Surrogate-model predictions for known or invented materials

- MnCa4Te5 (#156): ML-r²SCAN + SOC r²SCAN bandgap including SOC 1.72 eV